Estimates from a network trained on simulations for known or invented materials

- MoLaBa$_{2}$O$_{6}$ in C2/m: ML-r2SCAN+U shear modulus 39 GPa
- PdNiO$_{2}$ in Pmmm: ML-r2SCAN+U shear modulus 42 GPa
- LaSb$_{2}$In in Fm$\bar{3}$m: ML-r2SCAN meta-GGA shear modulus 19 GPa
- Cu$_{7}$Fe$_{8}$ZnSi$_{8}$ in P4/mmm: ML-r2SCAN meta-GGA shear modulus 76 GPa